Neural-network predictions for real and hypothetical materials (not first-principles results).

ML-DD-RSH-CAM run on CdGeP2 (I-42d), Ag_Cd (remark: further charges may be stable) finished: acceptor ionization energy (0/1-) = 0.11 eV
ML-r2SCAN run on EuPd2Al3(10-12) (P6/mmm) finished: surface energy σ = 1.37 J/m2
ML-r2SCAN run on ScNiB4 (Pbam), (010) surface finished: E_vac − EF = 4.98 eV
ML-r2SCAN run on TiCuIn2 (P4/mmm) finished: shear modulus μ = 56 GPa
ML-HSE06 run on Ba6SnNb4O18 (R-3m), N_O (remark: further charges may be stable) finished: (1+/0) level relative to the valence band maximum = 1.42 eV
an ML model of a learned potential run on a-SiO2-Al2O3-Y2O3 (molar ratio 72.6:18.5:8.9) finished: dens. = 2.77 g/cm^3
ML-r2SCAN run on CsFe6Ni2(111) (Fm-3m) finished: E_vac − EF = 2.44 eV
ML-r²SCAN+rVV10 run on amorphous Sb56Ge32Sn12 oxide (remark: a learned potential made the glass) finished: Young's modulus = 72 GPa
ML-r²SCAN+U run on CuPtAsO6 (C2/c) finished: predicted VBM–CBM gap = 0.19 eV
ML-r²SCAN+rVV10 run on Ir (001) bonded to MgWO4 (−111) (wolframite type) (remark: this method failed a lab check) finished: work of separation = 1.17 J/m2
ML-r²SCAN+rVV10 run on HfSe2 monolayer/ZrSiS finished: work of separation without relaxation = 0.27 J/m2
ML-r²SCAN+rVV10 with HSE06 band edges run on KAuO2 (010) on top of RbN3 (101) finished: hole barrier from KAuO2 into RbN3 = 1.06 eV
ML-r2SCAN run on KLiTa4Te3 (Cmcm) finished: formation enthalpy = -0.59 eV/atom
ML-r²SCAN+rVV10 run on Sr4AsSe2Cl (I4/mmm) finished: effective mass of electrons = 0.39 m0
ML-r²SCAN+rVV10 with HSE06 band edges run on monolayer ZrS3 on Al(111) (remark: this method failed a lab check) finished: Schottky barrier Φn = 0.08 eV
ML-LDA run on TaFeCoP (P21/m) finished: incompressibility = 287 GPa
ML-r2SCAN run on CuSc2O4 (Fd-3m) finished: formation enthalpy = -2.82 eV/atom
ML-r²SCAN+rVV10 with HSE06 band edges run on film of PrHg (110) on ZnCN2 (110) (remark: this method failed a lab check; 4f levels left out) finished: Schottky barrier Φn = 1.92 eV
ML-r²SCAN+U run on Na5NiWO7 (I4/mmm) finished: shear modulus μ = 54 GPa
ML-r²SCAN and r²SCAN+rVV10 run on Pr3Au3O4 (I-43d) finished: static dielectric constant κ = 23.1
ML-r²SCAN+rVV10 run on K7Rb16LiCe8Cl48(001) (P21/c) finished: surface energy σ = 0.25 J/m2
an ML model of a dielectric-dependent hybrid + spin-orbit coupling run on β-(Al0.75Ga0.25)2O3/β-(Al0.375Ga0.625)2O3 heterostructure, pseudomorphic on β-Al2O3(−201) (remark: this method failed a lab check) finished: hole barrier from β-Al1.5Ga0.5O3 into β-Al0.75Ga1.25O3 = -0.28 eV
ML-r2SCAN run on In6Zr9N13 (P-3m1) finished: plasma frequency = 3.38 eV
ML-HSE06 run on KVAs2O8 (P21/c), (100) surface, from the bulk band edges finished: ionization energy = 8.89 eV
an ML model of a dielectric-dependent hybrid + spin-orbit coupling run on Ba0.5Pb0.5HfO3/Ba0.5Sr0.5HfO3 heterostructure, pseudomorphic on Ba0.5Pb0.5HfO3(001) (remark: this method failed a lab check) finished: hole barrier from Ba0.5Pb0.5HfO3 into Ba0.5Sr0.5HfO3 = 0.78 eV
ML-r²SCAN+rVV10 run on trigonal GeO2 (10-10) covered by PtTe2 (0001) (remark: this method failed a lab check) finished: work of separation = 0.63 J/m2
ML-r2SCAN run on CuAl4As3TeSe (Imm2), temp. 300 K finished: κ_lat without phonon-isotope scattering = 12.8 W m⁻¹ K⁻¹
ML-r2SCAN run on Ba2AgIn4Sn3 (P-4m2) finished: incompressibility = 41.9 GPa
ML-r2SCAN run on Li2WO4(010) (C2/m), from the bulk band edges finished: ionization energy = 7.01 eV
ML-r²SCAN+rVV10 run on a-BaO-TiO2 (molar ratio 75:25) (remark: a learned potential made the glass) finished: energy of formation ΔEf = -3.15 eV/atom
ML-r2SCAN run on Tl2PbCl4(101) (P4/ncc), from the bulk band edges finished: ionization energy = 6.42 eV
ML-r²SCAN on a learned potential's paths run on LaTa4In3O16 (R3), La migration by the vacancy mechanism, charge: 3, path: the easiest finished: E_mig = 3.48 eV